Within ML-DFT-r2SCAN, La2YZn2Co2 (R-3m) is found to have a Drude plasma energy ħΩ_p of 2.83 eV.

Within ML-r2SCAN+rVV10 with HSE06 band edges, monolayer MoSe2 on TiS2 (remark: this method failed a lab check) is found to have a Φ_Bn of 1.73 eV.